Estimates, from a fitted model

# ML-estimated shear modulus [gigapascals]; ML-estimated volume per atom [Å³]; ML-estimated bulk modulus [GPa]
Hf₄N₅: 139, 10.75, 231
Dy2Zr2O7: 92, 13.15, 169
ZrTa₂: 34.1, 20.0, 143
Mg₄Ni₃ [#12]: 40.0, 16.03, 80
Cd2Si: 33.3, 21.9, 63
Be₃Tl₂: 33.0, 15.71, 71
AlCr₄C₃: 112, 9.92, 200
Tl1.85In0.15Ni: 26.6, 20.2, 71
Ca₀.₀₈₁Mg₀.₀₆₉V₀.₁Cr₁.₉Fe₂.₈₂₅Si₃O₁₂: 81, 10.05, 172
GeC: 164, 11.92, 198
Mn₂.₄₃Fe₀.₄₇Ca₀.₁₁₀₄Sr₀.₀₀₉₆Al₁.₉₈Si₃O₁₂: 97, 9.84, 178
Fe₃Tl₇: 15.7, 21.9, 50
CeNiSi: 39.4, 19.26, 91
RbCoPdF₇: 18.4, 14.59, 33.7
Sc₆In₃Ru: 47.3, 21.9, 80
SnSe₀.₁O₁.₉: 91, 12.39, 193
LaAl₄: 41.7, 21.1, 74
K₀.₇₅Cs₀.₂₅ [#229]: 0.93, 85.8, 2.80
Cd₂Ge: 25.9, 22.7, 59
Na₆Zn₉V₈O₃₂: 33.0, 12.70, 75
Na₂Ni₃As₂O₈(OH)₂: 40.1, 11.13, 76
NaKPdC₂: 16.9, 21.3, 36.0
V₂Si₂O: 89, 12.34, 153
Sb1.96As2.04: 28.0, 25.5, 45.5
HfZr6C7: 171, 13.08, 223
Ta₄CoNi₅: 94, 13.43, 228
CeB: 48.9, 18.12, 76
HoZrSrN₃: 105, 14.72, 151
Lu₂Ga₃Fe: 58, 18.29, 101
NaBaF₃: 30.8, 15.58, 55
Ba₂Ca₃YO₇: 57, 16.33, 98